Note: every value here is a machine-learned estimate of the named method's result; none was calculated or measured. Some random noise has been added.

For a system consisting of an overlayer of Ca(001) on WC-ended W2C(110) (ζ-Fe2N structure) with F at 1.75 monolayer coverage at the buried interface (remark: not checked against measurements), the ML-predicted r2SCAN relaxed work of separation is 2.6 J/m².
For TiN(001) on Mo-ended CuAl2-type Mo2B(001) with Mg at 0.38 monolayer coverage where the two meet (remark: this method has passed no lab check, and failed one on pairs that react), ML-predicted r2SCAN+rVV10 gives the relaxed work of separation (cost per unit area of detaching the film, with the impurity on the more favourable face) as 1.86 J/m².
ML-predicted r2SCAN predicts the relaxed work of separation (cost per unit area of detaching the film, with the impurity on the more favourable face) for an interface holding an amount of Cl equivalent to 0.45 ML between RuAl(110) and Hf-ended orthorhombic perovskite-type SrHfO3(101) (remark: not checked against measurements) to be 0.23 J/m².
Density functional theory with ML-predicted r2SCAN puts the relaxed work of separation for the Nb(110)/orthorhombic perovskite-type LaScO3(010) interface with a sheet density of 6.1e14 C atoms per cm² (remark: not checked against measurements) at 1.63 J/m².
Checked the ML-predicted r2SCAN+rVV10 relaxed separation energy per unit area for the W(110)/SrMoO3(110) (cubic perovskite structure) interface with 0.92 ML of S (remark: this method has passed no lab check, and failed one on pairs that react) and got 1.2 J/m2.
Entry for rhombohedral oxyfluoride-type YOF(0001) covered first with an amount of O equivalent to 0.31 ML and then with RuAl(110) (remark: this method failed a lab check: a work of adhesion's change between two substrates): ML-predicted r2SCAN+rVV10 work of separation after relaxation = 0.6 J/m2.
The ML-predicted r2SCAN work of separation (relaxed, with the impurity staying on whichever surface gives the lower energy) for the In(101)/caesium chloride-type RuSi(110) stack with Cr at a dose of 6.5e14 cm^-2 between the layers (remark: not checked against measurements) is about 2.52 J/m2.
The table lists the ML-predicted r2SCAN+rVV10 relaxed film-substrate work of separation for the interface between In(101) and CrB-type VB(111) containing 1.1e15 Al atoms per square centimetre (remark: this method has passed no lab check, and failed one on pairs that react) as 1.6 J/m².
For Sn(100) deposited over 3.3 S atoms per square nanometre on β-silicon nitride-type Si3N4(0001) (remark: this method failed its lab check), the ML-predicted r2SCAN+rVV10 relaxed work of separation (impurity left on the energetically preferred surface) is about 0.9 J/m2.
Note that the ML-predicted r2SCAN impurity-modified work of separation for Re(0001) bonded to TiO2(101) (rutile structure) with Cr at 3.0 atoms per nm² in between (remark: not checked against measurements) is 1.95 J/m².
Entry for Co(0001) bonded to corundum-type In2O3(11-20) with 0.61 ML of N in between (remark: this method failed a lab check: a work of adhesion's change between two substrates): ML-predicted r2SCAN+rVV10 work of separation (relaxed, with the impurity staying on whichever surface gives the lower energy) = 0.2 J/m2.
Applied to Sn(100) on VC(001) (rock salt structure) with a sheet density of 1.0e15 P atoms per cm² trapped beneath the film (remark: not checked against measurements), ML-predicted r2SCAN gives the relaxed separation work as about 0.1 J/m².
ML-predicted r2SCAN puts the interfacial work of separation (both surfaces relaxed, impurity retained by the one that binds it more strongly) for the Sn(100)/ReB2(11-20) (rhenium diboride structure) interface after the addition of F at an areal density of 6.2 nm^-2 (remark: not checked against measurements) at 1.2 J/m2.
The ML-predicted r2SCAN functional places the work of separation for Rh(001)/SnO2(110) (rutile structure) with 5.8 atoms/nm² of Mg between film and substrate (remark: not checked against measurements) at 1.8 J/m².
The impurity-modified work of separation obtained with ML-predicted r2SCAN for Al3Sc(111) on C54-type TiSi2(111) with 4.5 atoms of B per square nanometre between them (remark: not checked against measurements) is 2.17 J/m².
ML-predicted r2SCAN | a film of Nb(110) on polar orthorhombic hafnia-type ZrO2(210) with Mn at a dose of 4.3e14 cm^-2 at the interface (remark: not checked against measurements) | relaxed work of separation (impurity left on the energetically preferred surface) | 2.10 J/m²
